Surrogate-model predictions

When cubic TiN (100)/half-Heusler TaRuSb (110) is calculated with ML-estimated r²SCAN+rVV10 (remark: this method failed a lab check: work of separation), the ideal work of separation (W_sep) is 1.8 J m-2.
We ran ML-estimated r²SCAN+rVV10 on Al(001) on O-ended PtCoO2(0001) (delafossite structure) (remark: this method has passed no lab check, and failed one on pairs that react) and found that its separation work is 4.4 J m-2.
When monoclinic Nb₂Se (100)/trigonal CdAs₂O₆ (101̄1) is calculated with ML-estimated r²SCAN+rVV10 (remark: this method failed a lab check: work of separation), the ideal work of separation (W_sep) is 2.3 J m-2.
When cubic Si (100)/trigonal Ce₂N₂Se (011̄1) is calculated with ML-estimated r²SCAN+rVV10, the ideal work of separation (W_sep) is 1.9 J m-2.